Machine-learning estimates, not calculations

4H-SiC in P63mc, complex of phosphorus at a silicon site and interstitial potassium by ML-HSE06 → neutral binding energy 0.26 eV